Estimates, from a fitted model

The ML-estimated modulus of compression of ZrIn3 equals 78 GPa.

Room-temperature ML-estimated bulk modulus of NaNb3: 116 gigapascals